Neural-network predictions for materials that may not exist (not simulated directly)

When melt-quenched amorphous Ta₀.₄₉B₀.₄₁Zr₀.₁O₂.₀₄ is calculated with ML-r2SCAN+rVV10 (remark: a learned potential made the glass), the formation energy per atom (E_form) is -2.89 eV per atom.

We ran ML-DFT-r2SCAN on Ag at infinite dilution in elemental tin (I4/mmm) and found that its ΔH_sol (elemental solute reference) is 0.42 eV.

When melt-quenched amorphous HfSiYOxNy (Hf:Si:Y = 84:10:6, O:N = 57:43) is calculated with ML-DFT-r2SCAN (remark: a learned potential made the glass), the total dielectric constant (electronic + ionic) is 22.1.

We ran an ML model of the study of a defect (r2SCAN+rVV10, against HSE06's band edges) on interstitial H in ZrSnO₃ (R3̄) (remark: further charges may be stable) and found that its E_form (mid-gap Fermi level, growth conditions favoring the defect) is 1.40 eV.